Calculated results with some random noise added

* zinc-blende GaP (F-43m), Te on P's site next to a vacancy of Ga: approximate HSE06 (remark: v_Ga can rearrange into a lower defect) binding energy (positive if they attract) (Fermi level at the conduction band's bottom) 2.35 eV
* β-Ga2O3, first-neighbour pair formed by Hf substituting for Ga and Cl occupying one O site: approximate HSE06 binding energy of the neutral pair -0.5 eV
* alpha-Al2O3, complex of substitutional N on the O site and the C_Al substitutional defect at nearest-neighbour separation: approximate HSE06 (remark: C_Al–N_O(+4) has rearranged away from the named sites; N_O(+4) may not be converged) binding energy evaluated at the valence band's top 1.62 eV
* monoclinic ZrO2, C on O's site next to Ge on Zr's site: approximate HSE06 (remark: some electrons of C_O–Ge_Zr(-4) may be the host's own) thermodynamic charge transition level (-2/-4) from the valence band 4.55 eV
* Hf0.5Zr0.5O2 in hafnia's polar orthorhombic form, with Hf and Zr in alternate (001) planes, substitutional F on the O site in the first coordination shell of W on the Hf sublattice: approximate HSE06 complex binding energy, F_O(+1) + W_Hf(-2) → F_O–W_Hf(-1) 0.53 eV
* α-quartz SiO2, Mg occupying one Si site and Al at a site normally held by Si side by side: approximate HSE06 (remark: Al_Si–Mg_Si(-3) may not be converged) E(-2/-3) − E_VBM 4.89 eV
* bulk hexagonal BN, Be replacing a B atom next to a V_B vacancy: approximate HSE06 (remark: Be_B–v_B(-3) may not be converged; Be_B–v_B can rearrange into a lower defect; v_B can rearrange into a lower defect) binding energy of the complex formed via Be_B(-1) + v_B(-2) → Be_B–v_B(-3) -0.76 eV
* 3C-SiC, 1NN complex of the C vacancy with an extra H atom between lattice sites: approximate HSE06 complex binding energy for total charge 0 2.06 eV
* YOF, Zr interstitial with charge +2, rhombohedral, unpaired electrons: 2: approximate HSE06 (remark: In r2SCAN the search met a form with two or more host atoms on other elements' sites, 4.4 eV under the path's top; If the spin changes on the way, to 0 unpaired electrons, the barrier in r2SCAN could be as low as 4.44 eV; If the spin changes on the way, to 0 unpaired electrons, the barrier in HSE06 could be as low as 4.43 eV) activation energy for migration (within the (0 0 1) plane) 5.14 eV
* Si2N2O (Cmc21), fluorine atom occupying an oxygen site next to fluorine on the oxygen site: approximate HSE06 binding energy (positive if they attract) (F_O(-1) + F_O(-1) → F_O–F_O(-2)) -0.38 eV
* silicon, substitutional In on the Si sublattice paired with interstitial Ni: approximate HSE06 ε(0/-1) − E_V 0.45 eV
* 2H-MoS2 (P63/mmc), 1NN complex of a vacancy on the S sublattice with a vacant S site: approximate HSE06 (remark: v_S–v_S(-3) has its parts in two layers) E(-1/-3) − E_VBM 1.48 eV
* monoclinic HfO2, Ca on the Hf site next to W in place of one Hf atom: approximate HSE06 (remark: the host may rearrange around Ca_Hf–W_Hf(+3); the host may rearrange around Ca_Hf–W_Hf(+2)) thermodynamic charge transition level (+3/+2) from the valence band 0.43 eV
* wurtzite AlN (P63mc), Zn on Al's site next to a vacancy of Al: approximate HSE06 (remark: Zn_Al–v_Al can rearrange into a lower defect; v_Al can rearrange into a lower defect) binding energy of the -2 complex -0.52 eV
* bixbyite In2O3, substitutional N on the O sublattice next to a vacancy on the O site: approximate HSE06 (remark: the host may rearrange around N_O–v_O(+6); N_O–v_O(+6) may not be converged; the host may rearrange around N_O–v_O(+4)) ε(+6/+4) above the valence band maximum 0.41 eV
* C (Fd-3m), substitutional Al on the C site with the S-on-C substitution as its nearest neighbour: approximate HSE06 defect-pair binding energy for Al_C(-1) + S_C(+1) → Al_C–S_C(0) 1.31 eV